Surrogate-model predictions

| Compound | Functional | Remark | Work of separation per unit area [J/m²] |
|---|---|---|---|
| P-4m2 Ga2AsP(112) [zincblende (110)]/P63/mmc MoS2(0001) interface | surrogate r2SCAN+rVV10 | - | 0.26 |
| I4/mmm WSi2(101)/Pnma ThSe2(001) interface | surrogate r2SCAN+rVV10 | this method failed a lab check: work of separation | 1.33 |
| Cmcm ScGe2(010)/R32 Ni3Se2(10-11) interface | surrogate r2SCAN+rVV10 | - | 1.89 |
| C2/c Cu6Sn5(001)/F-43m ZnS(110) interface | surrogate r2SCAN+rVV10 | this method failed a lab check: work of separation | 0.84 |
| Pm-3m Ni3Ge(100)/Pnma NiSi(001) interface | surrogate r2SCAN+rVV10 | - | 4.71 |
| F-43m AlP(100) on Fd-3m Ge(110) | surrogate r2SCAN+rVV10 | - | 1.84 |
| Pnma TiSi(001)/I41/amd TbVO4(100) interface | surrogate r2SCAN+rVV10 | this method failed a lab check: work of separation | 1.58 |
| Im-3m Na(100)/P4/mmm BaNb4O6(100) interface | surrogate r2SCAN+rVV10 | - | 0.82 |